Estimates, from a fitted model

# ML-estimated fundamental gap [eV]
Cs4Ge3B6O17 5.5
K2CdSi2S6 3.3
CuGa0.04In0.96Te2 (I-42d) 1.0
KGeP 1.3
Cu3Te2Cl2 1.1
Cs1.6Rb0.4CdI4 3.6
NaFe0.96Mn0.04F3 4.5
Cd1.002Te0.97Sb0.0272Ge0.0008 1.4